# Approximate values from a learned model for materials that may not exist

compound  symmetry  case  theory  remark  result
In0.5625Ga0.4375As0.875P0.125/Al0.0625Ga0.9375As0.75Sb0.25 on InP(001)  -  -  ML-HSE06+SOC  this method failed a lab check  valence band offset of In0.5625Ga0.4375As0.875P0.125 with respect to Al0.0625Ga0.9375As0.75Sb0.25 -0.31 eV
hexagonal N2SnTi3 (10-10)  No. 194  -  an ML model of the study of adsorption in HSE06+D4 (starting from r2SCAN's structures)  -  adsorption energy ΔE_H calculated with HSE06+D4 -0.43 eV
junction between Sn and GaAs0.75P0.25 on a (110) GaAs0.75P0.25 substrate  -  -  ML-HSE06+SOC  this method failed a lab check  conduction band offset of GaAs0.75P0.25 with respect to Sn 0.53 eV
full-Heusler Cu2InMn  -  -  ML-r²SCAN  -  plasma frequency 7.46 eV
F-43m AlP(110) on Pna21 CdP2(110), fit 3  -  -  ML-r2SCAN+rVV10  this method failed a lab check  work of separation 0.93 J m⁻²
amorphous SiO2/HfO2 gate stack with 10.9×10¹⁴ cations/cm² in its 50% Al–50% Zr oxide dipole layer  -  -  ML-r²SCAN  a learned potential made the glass; this method failed a lab check; the HfO2 is largely crystalline  threshold-voltage change (ΔVTH) 0.038 V
orthorhombic GeNa2S3  No. 36  sodium vacancy defect (Vac_Na)  ML-HSE06  further charges may be stable  ε(0/-) − Ev 0.85 eV
Ti3Pd5 on AlN(0001)  -  -  ML-r²SCAN  -  energy per unit interface area 1.98 J m⁻²
junction between KNbO3 and CaZr0.5Hf0.5O3 on a (001) SrTiO3 substrate  -  -  an ML model of a dielectric-dependent hybrid+SOC  this method failed a lab check  valence band offset of KNbO3 with respect to CaZr0.5Hf0.5O3 0.28 eV
monoclinic C14H14O2S  No. 7  -  ML-r²SCAN  -  static dielectric constant 3.72
ML PdSe2 on a PtTe2 electrode  -  -  ML-r2SCAN+rVV10 with HSE06 band edges  this method failed a lab check  Schottky barrier Φn 0.77 eV
CaAu2O4  I41/a  Li on Ca's site  ML-HSE06  further charges may be stable  ε(0/-) − Ev 0.50 eV